Neural-network predictions for real and hypothetical materials.

ML-r2SCAN shifted to the HSE06 gap gives Ag8SiSe6 in Imma, No. 74 an onset of direct absorption at 10 per μm of 2.36 eV.

ML-r2SCAN+U shifted to the HSE06 gap gives ZnPdHf2O6 in Cmmm, No. 65 an onset of direct absorption at 10 per μm of 4.08 eV.

ML-r2SCAN+U+rVV10 shifted to the HSE06 gap gives C3H7MnGeO7 in P212121, No. 19 an onset of direct absorption at 10 per μm of 6.61 eV.

ML-r2SCAN shifted to the HSE06 gap + SOC gives SnBiS2F in P4/nmm, No. 129 an onset of direct absorption at 10 per μm of 0.95 eV.

ML-r2SCAN+U shifted to the HSE06 gap gives La2Mn2O7 in Fd-3m, No. 227 an onset of direct absorption at 10 per μm of 2.70 eV.

ML-r2SCAN shifted to the HSE06 gap predicts that CuSrCr2O8 in R-3, No. 148 has an onset of direct absorption at 10 per μm of 3.58 eV.

ML-r2SCAN+rVV10 shifted to the HSE06 gap predicts that RbHC4O4Cl6 in P-1, No. 2 has an onset of direct absorption at 10 per μm of 6.14 eV.

ML-r2SCAN+rVV10 shifted to the HSE06 gap gives K2GdInCl6 in R3 an onset of direct absorption at 10 per μm of 4.82 eV.

ML-r2SCAN+rVV10 shifted to the HSE06 gap predicts that K2ReBr2Cl4 in C2/m has an onset of direct absorption at 10 per μm of 3.38 eV.

ML-r2SCAN shifted to the HSE06 gap + SOC predicts that BiZrTaO6 in Pc has an onset of direct absorption at 10 per μm of 4.38 eV.

ML-r2SCAN+U shifted to the HSE06 gap predicts that Rh25DyO39 in R3, No. 146 has an onset of direct absorption at 10 per μm of 2.38 eV.

ML-r2SCAN shifted to the HSE06 gap gives K3MoO4F in Pnma an onset of direct absorption at 10 per μm of 6.38 eV.

ML-r2SCAN shifted to the HSE06 gap predicts that Ag3AsO4 in I-42m, No. 121 has an onset of direct absorption at 10 per μm of 3.11 eV.

ML-r2SCAN+rVV10 shifted to the HSE06 gap predicts that Mg2Cd2Hg2Te3Se3 in P-42m, No. 111 has an onset of direct absorption at 10 per μm of 2.57 eV.

ML-r2SCAN shifted to the HSE06 gap gives Be2TeSe in P-4m2, No. 115 an onset of direct absorption at 10 per μm of 4.59 eV.

ML-r2SCAN shifted to the HSE06 gap predicts that La2NiPdO6 in C2/m, No. 12 has an onset of direct absorption at 10 per μm of 3.05 eV.

ML-r2SCAN shifted to the HSE06 gap gives AgIn(WO4)2 in R-3 an onset of direct absorption at 10 per μm of 4.90 eV.

ML-r2SCAN shifted to the HSE06 gap predicts that Li3MoO3F3 in R3, No. 146 has an onset of direct absorption at 10 per μm of 5.67 eV.

ML-r2SCAN+rVV10 shifted to the HSE06 gap gives AgZnInF6 in R3, No. 146 an onset of direct absorption at 10 per μm of 6.47 eV.

ML-r2SCAN+rVV10 shifted to the HSE06 gap predicts that Rb4Sm3AsS8 in R-3m, No. 166 has an onset of direct absorption at 10 per μm of 3.33 eV.

ML-r2SCAN+rVV10 shifted to the HSE06 gap gives Cs2TlLa2Br9 in P321, No. 150 an onset of direct absorption at 10 per μm of 4.94 eV.

ML-r2SCAN+rVV10 shifted to the HSE06 gap predicts that RbNa2TaAgCl9 in C2/c, No. 15 has an onset of direct absorption at 10 per μm of 2.87 eV.

ML-r2SCAN shifted to the HSE06 gap predicts that Gd2Ge2O7 in P41212, No. 92 has an onset of direct absorption at 10 per μm of 6.46 eV.

ML-r2SCAN+rVV10 shifted to the HSE06 gap predicts that KRb4TlS6 in P42/m has an onset of direct absorption at 10 per μm of 3.18 eV.

ML-r2SCAN shifted to the HSE06 gap gives SrCu3V2O8(OH)2 in C2/m, No. 12 an onset of direct absorption at 10 per μm of 3.98 eV.

ML-r2SCAN+rVV10 shifted to the HSE06 gap gives SrAl2Te2Se2 in C2, No. 5 an onset of direct absorption at 10 per μm of 3.79 eV.

ML-r2SCAN+rVV10 shifted to the HSE06 gap predicts that Al(ClO3)2 in C2 has an onset of direct absorption at 10 per μm of 3.95 eV.

ML-r2SCAN+U+rVV10 shifted to the HSE06 gap predicts that Cs2SbVBr6 in Fm-3m has an onset of direct absorption at 10 per μm of 2.86 eV.

ML-r2SCAN shifted to the HSE06 gap predicts that K2EuWO4(AsO4) in Ibca, No. 73 has an onset of direct absorption at 10 per μm of 4.58 eV.

ML-r2SCAN+rVV10 shifted to the HSE06 gap gives Cs3GdSe3 in P21/m, No. 11 an onset of direct absorption at 10 per μm of 3.61 eV.

ML-r2SCAN+U shifted to the HSE06 gap gives Ce2MgMn2Pt2O12 in R-3, No. 148 an onset of direct absorption at 10 per μm of 2.00 eV.

ML-r2SCAN shifted to the HSE06 gap gives Ni2(CN2)F2 in C2/m, No. 12 an onset of direct absorption at 10 per μm of 4.25 eV.